{"formula": "triclinic Na4CrRe2MoO12", "sg": "P1, No. 1", "xc": "ML-r2SCAN+U", "remark": "without LO-TO splitting", "ω_max(Γ) [cm⁻¹]": 843}
{"formula": "cubic ScSe3B", "sg": "Pm-3m, No. 221", "xc": "ML-r²SCAN", "electron-phonon resistivity at 300 K [μΩ·cm]": 64}